ML-r²SCAN gives Ca₂O₂Mg (I23) a bulk resistivity at room temperature of 19.6 μΩ-cm. ML-PBEsol gives Fe6GaSn (P4/mmm) a bulk resistivity at room temperature of 17.6 μΩ-cm.